Estimated by a model fitted to DFT

estimated HSE06 run on bulk 2H-WSe2, complex of Ge on the W sublattice and substitutional Si on the W site at nearest-neighbour separation finished: binding energy (positive if they attract) (Ge_W(-2) + Si_W(-1) → Ge_W–Si_W(-3)) = -0.61 eV
ML-predicted r2SCAN run on YOF (space group R-3m), Ca migration by the interstitial mechanism, rhombohedral, charge +2 finished: kinetic barrier to long-range diffusion = 1.89 eV
estimated HSE06 run on wurtzite AlN (space group P63mc), In on the Al sublattice next to an empty Al lattice site (remark: shallow levels aren't counted) finished: transition level below conduction band (0/-1) = 3.67 eV
ML-predicted HSE06 run on zinc-blende InP (space group F-43m), nearest-neighbor pair of a Fe_i interstitial and substitutional Li on the In sublattice (remark: shallow levels aren't counted) finished: 0/-1 level below the conduction band minimum = 0.41 eV
surrogate HSE06 run on tetragonal SrTiO3, first-neighbour pair formed by a single Ga atom replacing Ti and the Mn-on-Sr substitution finished: complex binding energy with E_F at the host's own trapped hole's level = 0.18 eV
ML-estimated r2SCAN run on ZnTe (space group F-43m), As migration by the interstitial mechanism, zinc-blende, charge -1 finished: activation energy for migration = 0.59 eV
ML-predicted HSE06 run on 4H-SiC, nearest-neighbour configuration of N at an interstitial site and the Al-on-C substitution finished: binding energy (positive if they attract) (Fermi level at mid-gap) = 1.16 eV
ML-predicted HSE06 run on wurtzite ZnO, nearest-neighbor pair of a zinc interstitial and lanthanum replacing a zinc atom finished: binding energy (positive if they attract) (La_Zn(+1) + Zn_i(+2) → La_Zn–Zn_i(+3)) = -0.86 eV
ML-HSE06 run on HfZrO4 (space group Pc), single Al atom replacing Hf immediately neighbouring substitutional P on the Hf site, an ordered alloy finished: binding energy associated with Al_Hf(0) + P_Hf(+1) → Al_Hf–P_Hf(+1) = 0.56 eV
ML-r2SCAN run on BN (space group P63/mmc), Sr migration by the interstitial mechanism, hexagonal, charge +2 finished: activation energy for migration = 0.5 eV
surrogate HSE06 run on polar orthorhombic HfO2, nearest-neighbor pair of a Zr_Hf substitution and Mn substituting for Hf finished: binding energy (positive if they attract) (Mn_Hf(-1) + Zr_Hf(0) → Mn_Hf–Zr_Hf(-1)) = 0.04 eV
estimated HSE06 run on hexagonal La2O3 (space group P-3m1), In_La-V_O complex finished: binding energy (positive if they attract) (In_La(0) + v_O(0) → In_La–v_O(0)) = 0.77 eV